Estimated by a model fitted to DFT

α-quartz SiO2 (P3221), F on O's site next to Zn on Si's site; ML-estimated DFT-HSE06; binding energy (positive if they attract) (F_O(+1) + Zn_Si(0) → F_O–Zn_Si(+1)) 1.64 eV
alpha-aluminium oxide, K_i-La_Al complex; estimated DFT-HSE06 (remark: shallow levels aren't counted); transition level above valence band (+1/-1) 7.52 eV
rock-salt tantalum(IV) carbide (Fm-3m), zirconium–vacancy pair moving on the carbon sublattice; surrogate DFT-r2SCAN; migration barrier 6.04 eV
bixbyite indium sesquioxide (Ia-3), diffusion of interstitial tin, q=+2; ML-estimated DFT-HSE06; migration barrier 1.33 eV
cubic diamond (carbon), Cr_i-Ge_C complex; ML-estimated DFT-HSE06 (remark: shallow levels aren't counted); transition level below conduction band (0/-1) 0.71 eV
tetragonal strontium titanium oxide, V_Sr-Si_Ti complex; ML-DFT-HSE06; binding energy (positive if they attract) (Si_Ti(0) + v_Sr(0) → Si_Ti–v_Sr(0)) 0.1 eV
zinc-blende carborundum, Cr_i-V_Si complex; ML-estimated DFT-HSE06; binding energy (positive if they attract) (v_Si(0) + Cr_i(+2) → v_Si–Cr_i(+2)) 3.57 eV
magnesium monoxide (MgO) (Fm-3m), N_i-Ga_Mg complex; ML-DFT-HSE06 (remark: shallow levels aren't counted); transition level below conduction band (0/-1) 0.64 eV
o-hafnium dioxide (Pca2_1), W_Hf-Sr_Hf complex; ML-predicted DFT-HSE06 (remark: shallow levels aren't counted); transition level above valence band (-6/-8) 5.96 eV
elemental silicon-I, Mn_i-Fe_i complex; estimated DFT-HSE06; binding energy (positive if they attract) (Fe_i(+1) + Mn_i(+1) → Fe_i–Mn_i(+2)) 0.24 eV
cubic yttrium(III) oxide (Ia-3), Cu_i-Al_Y complex; estimated DFT-HSE06; binding energy (positive if they attract) (between neutral defects) 0.91 eV
monoclinic zirconium oxide, C_i-Ga_Zr complex; ML-estimated DFT-HSE06 (remark: shallow levels aren't counted); transition level below conduction band (-1/-3) 1.26 eV